Estimated by a model fitted to DFT

crystal & method & remark & interfacial work of separation [J/m^2] \\
\hline
P6/mmm NbAu2(10-10) on P213 RuSi(110) & ML-predicted r2SCAN+rVV10 & this method failed a lab check: work of separation & 4.39 \\
Cmcm BaPd(010) on P4/mbm Ta3B2(100) & ML-predicted r2SCAN+rVV10 & - & 2.39 \\